Output of a DFT surrogate for materials that may not exist (not simulated directly):

ML-DD-r²SCANH predicts that monoclinic NaNiBO3 (C2/c) has an excess of the least direct gap over the band gap by DD-r2SCANH of 0.039 eV.